* CaSi/amorphous ZrO2, with 4.5 interfacial O atoms per nm²: ML-DFT-r2SCAN (remark: a learned potential made the glass) unrelaxed work of separation 3.23 J/m²
* Zr3AsN (space group Cmcm), N and As on each other's sites, charge: 0: ML-DFT-r2SCAN energy to exchange two nearby atoms 3.15 eV